1T-TaSe2/single-layer SnS contact | ML-r2SCAN+rVV10 | work of separation without relaxation: 0.36 J/m2
a-Si0.37Te0.14S0.49 | ML-r2SCAN+D3 (remark: a learned potential made the glass) | formation energy E_f: -0.45 eV per atom
a-Si0.67Nb0.23Mg0.1O2.015 | ML-r2SCAN+rVV10 (remark: a learned potential made the glass) | mass density (ρ): 2.83 g/cm³
a-B0.65Al0.18Mg0.12Si0.05O1.465 | ML-r2SCAN+rVV10 (remark: a learned potential made the glass) | ΔEf: -2.72 eV per atom